interface between TiPdGe and Si(111), with Ir segregated at the interface by ML-r²SCAN with HSE06 band edges (remark: this method failed a lab check) => electron barrier 0.52 eV
interface between ScRu and AlGaSb2(001) by ML-r²SCAN with HSE06 band edges (remark: this method failed a lab check) => electron barrier 0.36 eV
interface between PtBi2 and ZnO(0001) by ML-r²SCAN with HSE06 band edges (remark: this method failed a lab check) => electron barrier -0.46 eV
Pd3Sn on c-BN(110) by ML-r²SCAN with HSE06 band edges (remark: this method failed a lab check) => electron barrier 2.54 eV
interface between LaZn5 and InP(001) by ML-r²SCAN with HSE06 band edges (remark: this method failed a lab check) => electron barrier 0.08 eV
interface between ScNiGa2 and GaAs(001) by ML-r²SCAN with HSE06 band edges (remark: this method failed a lab check) => electron barrier 0.39 eV
interface between NbAu2 and AlGaSb2(001) by ML-r²SCAN with HSE06 band edges (remark: this method failed a lab check) => electron barrier 0.52 eV
interface between YGa and GaAs(110) by ML-r²SCAN with HSE06 band edges (remark: this method failed a lab check) => electron barrier 0.46 eV
interface between TiIr and AlGaN2(0001) by ML-r²SCAN with HSE06 band edges (remark: this method failed a lab check) => electron barrier 1.54 eV
interface between ZrPt3 and c-BN(110) by ML-r²SCAN with HSE06 band edges (remark: this method failed a lab check) => electron barrier 2.96 eV
CuGa2 on AlN(10-10) by ML-r²SCAN with HSE06 band edges (remark: this method failed a lab check) => electron barrier 2.58 eV
La2Sn5 on Si(001) by ML-r²SCAN with HSE06 band edges (remark: this method failed a lab check) => electron barrier 0.31 eV
interface between LaTe and AlGaAs2(001) by ML-r²SCAN with HSE06 band edges (remark: this method failed a lab check) => electron barrier 0.92 eV
interface between HfPd3 and GaN(10-10) by ML-r²SCAN with HSE06 band edges (remark: this method failed a lab check) => electron barrier 0.94 eV
interface between Pd2B and c-BN(001) by ML-r²SCAN with HSE06 band edges (remark: this method failed a lab check) => electron barrier 2.98 eV
interface between Cu3Se2 and O-terminated diamond(111) by ML-r²SCAN with HSE06 band edges (remark: this method failed a lab check) => electron barrier 3.59 eV
interface between LaGe and GaN(000-1) by ML-r²SCAN with HSE06 band edges (remark: this method failed a lab check) => electron barrier 1.09 eV
interface between MoIr3 and AlN(0001) by ML-r²SCAN with HSE06 band edges (remark: this method failed a lab check) => electron barrier 3.40 eV
interface between LaPt5 and AlN(10-10) by ML-r²SCAN with HSE06 band edges (remark: this method failed a lab check) => electron barrier 3.29 eV
interface between TiCu and F-terminated diamond(111) by ML-r²SCAN with HSE06 band edges (remark: this method failed a lab check) => electron barrier 0.73 eV
interface between TiZn3 and AlN(0001) by ML-r²SCAN with HSE06 band edges (remark: this method failed a lab check) => electron barrier 2.63 eV
interface between La3Se4 and Si(001), with O segregated at the interface by ML-r²SCAN with HSE06 band edges (remark: this method failed a lab check) => electron barrier 0.27 eV
interface between Zr2Ga and AlGaN2(10-10) by ML-r²SCAN with HSE06 band edges (remark: this method failed a lab check) => electron barrier 1.50 eV
interface between ScZn12 and diamond(111) by ML-r²SCAN with HSE06 band edges (remark: this method failed a lab check) => electron barrier 4.26 eV